These calculated values have been blurred a little, so none is exact

Task: estimate the approximate hybrid DFT (HSE06) result for a defect pair of zirconium at the aluminum position and zinc at the aluminum position in alpha-alumina (R-3c).
Answer: E_b (positive if bound) for neutral defects 5.42 eV